ML-r2SCAN+rVV10 predicts that the (010) surface of InSnPd10Au2 in Pmn21 has a work function Φ of 5.03 eV. ML-HSE06 with spin–orbit coupling predicts that the ZnxCd1−xSe (x = 0.25)/CdxMg1−xSe (x = 0.4375) interface on a (001) InAs0.4375P0.5625 substrate (remark: this method failed a lab check) has a ΔE_v (Zn0.25Cd0.75Se relative to Cd0.4375Mg0.5625Se) of 0.42 eV. ML-HSE06 hybrid DFT predicts that antimony selenobromide (SbSeBr) in P2_1/m, monoclinic has an estimated energy band gap of 1.60 eV. ML-r2SCAN meta-GGA gives MnAuGe2 in R-3m, rhombohedral a heat of formation of 0.01 eV per atom. ML-r2SCAN meta-GGA predicts that Rh2W4Ti in C2, monoclinic has a heat of formation of -0.17 eV per atom. ML-r2SCAN meta-GGA gives BaNi2Ga4 in Pmmm a heat of formation of -0.40 eV per atom. ML-r2SCAN+rVV10 gives a neutral Ag vacancy in Ag2PbSeS2 in Imm2 (Ag-rich) an energy of formation of 0.59 eV. ML-r2SCAN meta-GGA gives Hf3Si2/c-BN(110) an interfacial energy σ of 3.29 J/m^2. ML-DFT (PBEsol) predicts that the (2 2 1) facet of YNi4Cd in Cmmm, orthorhombic has a work function Φ of 4.11 eV. ML-r2SCAN+rVV10 predicts that FrPu6Tl2Cu3S12 in P-4, tetragonal has a rigidity modulus of 27.0 GPa. ML-r2SCAN meta-GGA predicts that YAgFe2O8 in I-4 has a hole mass of 4.8 m₀. ML-r2SCAN+rVV10 predicts that K(110) on BeAl2O4(100) (olivine structure) (remark: this method failed a lab check) has an interfacial work of separation of 1.04 J/m^2.